Surrogate-model predictions

- wurtzite GaN, complex of substitutional Sc on the Ga sublattice and an O interstitial: surrogate HSE06 pair binding energy (Sc_Ga(0) + O_i(0) → Sc_Ga–O_i(0)) 0.56 eV
- monoclinic HfO2, nearest-neighbor pair of Sn on the Hf site and a Be atom occupying a Hf site: ML-HSE06 binding energy (positive if they attract) (Fermi level at the conduction band's bottom) -0.16 eV